Surrogate-model predictions for real and hypothetical materials (not simulated directly):

We ran ML-r2SCAN meta-GGA on Ti3Ru on amorphous ZrO2 (remark: a learned potential made the glass; this method failed a lab check) and found that its EWF is 3.76 eV.

We ran ML-r2SCAN meta-GGA on the (101) surface of Sr2Si2Sb3P (C2) and found that its E_vac − E_VBM is 4.29 eV.